Surrogate-model predictions (not first-principles results):

Sr$_2$Pt$_4$GeSb$_3$ in P$\bar{4}$m2 | ML-DFT (r2SCAN) | interband ε$_2$ at 5 eV 7.23
Tc$_3$N$_7$ in Im$\bar{3}$m | ML-DFT (r2SCAN) | modulus of hydrostatic compression 208 GPa
RaCaTi2O6 in P4/n | ML-DFT (r2SCAN) | highest infrared-active longitudinal optical mode frequency 822 cm-1
BaTiSiO5 in P21/m | ML-hybrid DFT (HSE06) | magnetic moment 0.000 μB per atom